Machine-learning estimates, not calculations

ML-predicted r²SCAN+rVV10 predicts that Fm-3m TiC(100)/Pmmn Cu<sub>3</sub>Al(021) has an ideal work of separation of 1.93 J m-2.

ML-predicted r²SCAN+rVV10 gives P4/mmm Sr<sub>2</sub>Nb<sub>5</sub>O<sub>9</sub>(001)/Fm-3m Al(110) an ideal work of separation of 1.58 J m-2.

ML-predicted r²SCAN+rVV10 gives P6<sub>3</sub>/mmc C(0001)/P2<sub>1</sub>/c Ba<sub>2</sub>Bi<sub>2</sub>O<sub>5</sub>(10-1) (remark: this method failed a lab check: work of separation) an ideal work of separation of 0.34 J m-2.

ML-predicted r²SCAN+rVV10 predicts that F-43m LiZnP(110)/P6<sub>3</sub>mc InN(11-20) has an ideal work of separation of 1.06 J m-2.